1. amorphous Si0.66Hf0.34O2: ML-r2SCAN+rVV10 (remark: a learned potential made the glass) ΔE_form -3.17 eV atom⁻¹
2. Immm Na2PtO2(001) on Pm-3m SrZrO3(110): ML-r2SCAN+rVV10 (remark: this method failed a lab check) work of separation 0.91 J/m2
3. SrSiN2 in P21/c, C_N, in the growth that favours it most: ML-r2SCAN with HSE06 band edges (remark: further charges may be stable) defect formation energy E^f for a mid-gap Fermi level 1.19 eV
4. amorphous As35Nb45Se20: ML-r2SCAN+rVV10 (remark: a learned potential made the glass) ΔE_form -0.52 eV atom⁻¹
5. junction between Si0.40625Ge0.59375 and Si on a (001) MgS0.875Se0.125 substrate: ML-HSE06 with spin–orbit coupling (remark: this method failed a lab check) electron barrier from Si0.40625Ge0.59375 into Si -0.44 eV
6. junction between AlSb and InAs0.8125Sb0.1875 on a (110) CdSe0.75Te0.25 substrate: ML-HSE06 with spin–orbit coupling (remark: this method failed a lab check) electron barrier from AlSb into InAs0.8125Sb0.1875 -1.49 eV
7. K4Ce3PuS8 in R-3m, neutral V_S, S-rich: ML-r2SCAN+rVV10 ΔEf 4.98 eV
8. Y4Zr3GePt2N2 in Immm: ML-HSE06 estimated VBM–CBM gap 0.00 eV